Estimates, from a fitted model

For each compound: ML-estimated bandgap [electron volts]; ML-estimated Young modulus [GPa]; ML-estimated bulk modulus [GPa]; ML-estimated shear modulus G [GPa]
Ca$_{0.88}$Eu$_{0.12}$ZrO$_{3}$, 4.0 213 155 87
Li$_{1.23}$Cu$_{0.77}$ZnSnS$_{4}$, 2.0 62 54 23.6
TbBiP2I6O23, 3.8 54 43.2 21.3
Cu0.1Ag0.9I, 2.7 18.4 25.0 6.6
CsZrTlTe3, 0.76 29.5 18.6 11.6
Sr$_{0.75}$Ba$_{0.25}$I$_{2}$, 5.1 23.8 20.1 9.3
Li$_{2}$NiSn$_{3}$O$_{8}$, 3.4 177 141 70
Tl2SnSb2S6, 1.6 35.3 24.7 14.4
BaTiGa$_{2}$S$_{6}$, 2.1 59 41.5 22.3
K2GeO3, 4.8 54 47.4 21.0
Cs$_{0.9}$K$_{0.1}$YHgSe$_{3}$, 2.5 40.4 28.8 15.8
YSiAgO4, 4.1 117 118 44.6
Tb$_{2}$Se$_{0.03}$S$_{2.97}$, 2.7 99 86 39.5
potassium germanium chloride [P2$_{1}$/m], 3.9 16.7 12.9 6.6
Na$_{2}$CdSnTe$_{4}$ [I$\bar{4}$], 1.1 20.7 20.1 8.1
Cs$_{6}$Cd$_{3}$Bi$_{4}$Se$_{6}$O$_{24}$, 3.6 48.7 37.2 19.0
LiTlZnSb$_{2}$, 0.20 37.5 38.4 14.7
Tb$_{9.5}$La$_{0.5}$B$_{2}$Br$_{15}$, 0.9 36.8 29.8 14.2
Cd$_{0.8}$Zn$_{0.2}$Cr$_{2}$Se$_{4}$, 1.2 72 79 27.8
GeCr$_{2}$S$_{4}$, 1.0 102 65 42.5
Na$_{4}$Zn(SiSe$_{3}$)$_{2}$, 2.9 34.5 27.9 13.3
Hf0.8Sn0.2F4, 7.7 95 64 38.2
I$_{0.94}$Br$_{0.06}$, 1.2 12.7 8.4 4.99
Ca$_{0.2}$Sr$_{1.8}$NbO$_{3}$N, 2.1 177 123 70